{"formula": "BaPtAs2", "sg": "Cmcm", "xc": "ML-r²SCAN+rVV10", "bulk modulus [GPa]": 82}
{"formula": "monolayer SnS on AuIn2(111)", "xc": "ML-r²SCAN+rVV10 with HSE06 band edges", "remark": "this method failed a lab check", "electron barrier [eV]": 0.83}
{"formula": "Y3GaO6", "sg": "Cmc21", "xc": "ML-HSE", "static permittivity": 13.3}
{"formula": "SrO2", "sg": "C2", "case": "(0 0 1) face", "xc": "ML-r²SCAN", "surface energy [J/m2]": 0.41}
{"formula": "KYS2", "sg": "R-3m", "case": "temp. 300 K", "xc": "ML-r²SCAN+rVV10", "isotopically pure lattice thermal conductivity [W/(m K)]": 5.9}
{"formula": "La4SiAs2S", "sg": "P2/m", "xc": "ML-r²SCAN+rVV10", "plasma frequency [eV]": 1.46}
{"formula": "W4MnSi2", "sg": "P21", "xc": "ML-r²SCAN", "shear modulus [GPa]": 133}
{"formula": "CuFeCrS4", "sg": "P41", "case": "neutral chromium monovacancy, under chromium-rich conditions", "xc": "ML-r²SCAN", "defect formation energy [eV]": 4.63}
{"formula": "ThOSe", "sg": "P4/nmm", "case": "nitrogen replacing oxygen", "xc": "ML-HSE", "remark": "further charges may be stable", "transition level above valence band (0/-1) [eV]": 0.00}
{"formula": "Rb2CaCdF6", "sg": "P4/mcc", "case": "V_Rb migration, ion charge: 2, path: the easiest", "xc": "ML-HSE06 on a learned potential's paths", "migration barrier [eV]": 0.96}
{"formula": "RuCd2Sb", "sg": "P42/mnm", "xc": "ML-r²SCAN", "shear modulus [GPa]": 43.2}
{"formula": "RuPd2Ca3", "sg": "P21/c", "case": "(1 0 0) face", "xc": "an ML model of the study of adsorption in HSE06 (starting from r²SCAN's structures)", "adsorption energy of H by HSE06 [eV]": -0.67}
{"formula": "I in Ag at 700 K", "xc": "ML-r²SCAN", "free energy of segregation to grain boundaries [eV]": -0.61}
{"formula": "Zr2Au3Ga3", "sg": "R3m", "xc": "ML-r²SCAN", "energy of formation [eV/atom]": -0.49}
{"formula": "CeAl4C4", "sg": "R-3m", "xc": "ML-r²SCAN", "energy of formation [eV/atom]": -0.27}
{"formula": "KBrO3", "sg": "Pm-3n", "xc": "ML-r²SCAN", "electronic permittivity": 2.62}
{"formula": "Sr2Ge3O8", "sg": "P21/c", "xc": "ML-DD-r²SCANH with spin-orbit coupling", "predicted band gap [eV]": 7.04}
{"formula": "Ag2MgGeTe4", "sg": "I-42m", "case": "neutral tellurium monovacancy, under tellurium-rich conditions", "xc": "ML-r²SCAN+rVV10", "defect formation energy [eV]": 1.76}
{"formula": "Ta(110)/Al-terminated AlB2(0001) (aluminium diboride structure) interface", "xc": "ML-r²SCAN+rVV10", "remark": "this method failed a lab check", "work of separation [J/m²]": 4.59}
{"formula": "La3Hf4N3", "sg": "R3", "xc": "ML-r²SCAN", "bulk modulus [GPa]": 101}
{"formula": "FeCo3", "sg": "Fm-3m", "case": "(1 1 0) face", "xc": "ML-r²SCAN", "work function [eV]": 4.90}
{"formula": "NaLaCdF6", "sg": "P3", "xc": "ML-r²SCAN", "hole mass [m_e]": 7.6}
{"formula": "Y9ScCo2B4C", "sg": "Cmmm", "xc": "ML-r²SCAN", "mean linear thermal expansion at 300 K [ppm/K]": 9.1}
{"formula": "a-HfO2–largely disordered PbPd interface, with 4.5 O/nm² at the interface", "xc": "ML-r²SCAN", "remark": "a learned potential made the glass", "unrelaxed work of separation [J/m²]": 2.44}